These calculated values have been blurred a little, so none is exact.

What does approximate HSE06 give for the Eb ((S_{O}–Zr_{Si})²⁺ from S_{O}²⁺ + Zr_{Si}⁰, positive if bound) of a pair made of S on the O site and Zr on the Si site (S_{O}–Zr_{Si}) in α-quartz SiO2 (P3_221) (remark: the host may rearrange around S_O–Zr_Si(+2); S_O(+2) may not be converged; the host may rearrange around S_O(+2))? 1.92 eV.
Within the approximate HSE06 approximation, the Eb ((Cl_{O}–Zn_{Cu})²⁻ from Cl_{O}⁻ + Zn_{Cu}⁻, positive if bound) for a pair made of Cl on the O site and Zn on the Cu site (Cl_{O}–Zn_{Cu}) in cuprite Cu2O (remark: the host may rearrange around Cl_O–Zn_Cu(-2); the host may rearrange around Cl_O(-1)) takes the value about 1.3 eV.
The value we adopt for the approximate HSE06 Eb (EF at the CBM, positive if bound) of a pair made of C on the As site and Sn on the In site (C_{As}–Sn_{In}) in CuAu-I ordered InGaAs2 (ordered alloy structure) is 0.29 eV.
Here the Eb ((C_{O}–Sr_{Hf})⁰ from C_{O}²⁺ + Sr_{Hf}²⁻, positive if bound) for C on O's site next to Sr on Hf's site in HfZrO4 (Pc, an ordered alloy) is given by approximate HSE06 as about 1.02 eV.
The predicted Eb (EF at midgap, positive if bound) for a pair made of N on the O site and a H interstitial defect (N_{O}–H_{i}) in beta-Ga2O3 (C2/m), using approximate HSE06, is 1.09 eV.
Going by approximate HSE06, the Eb ((Si_{In}–F_{i})⁰ from Si_{In}⁺ + F_{i}⁻, positive if bound) for a pair made of Si on the In site and a F interstitial defect (Si_{In}–F_{i}) in bixbyite In2O3 (Ia-3) (remark: Si_In–F_i(0) is lower with its parts further apart; Si_In–F_i can rearrange into a lower defect; F_i can rearrange into a lower defect) should be 0.94 eV.
Based on approximate HSE06, the Eb (EF at midgap, positive if bound) for a pair made of substitutional Al and substitutional Sn (Al_{C}–Sn_{C}) in C (Fd-3m) is estimated at about 0.0 eV.
In this work, the Eb ((Zr_{La}–H_{i})⁰ from Zr_{La}⁺ + H_{i}⁻, positive if bound) for a pair made of Zr on the La site and a H interstitial defect (Zr_{La}–H_{i}) in A-La2O3 at the approximate HSE06 level is 0.53 eV.
For a pair made of S on the O site and a missing O atom (S_{O}–V_{O}) in m-HfO2 (remark: S_O–v_O(+8) is lower with its parts further apart; S_O–v_O(+8) has rearranged away from the named sites; S_O–v_O(+8) may not be converged; the host may rearrange around S_O–v_O(+8); S_O(+8) may not be converged; a level of S_O–v_O may be missing), approximate HSE06 gives the Eb (Fermi level at the host's own trapped hole's level, positive if bound) as -2.87 eV.
Evaluating the Eb (EF at midgap, positive if bound) for a pair made of a H interstitial defect and a H interstitial defect (H_{i}–H_{i}) in quartz (SiO2) (P3_221) with approximate HSE06 gives about 1.11 eV.
At the approximate HSE06 level, the Eb (EF at the CBM, positive if bound) for a pair made of Cl on the C site and Sc on the Si site (Cl_{C}–Sc_{Si}) in 4H-SiC (P6_3mc) is about 0.98 eV.
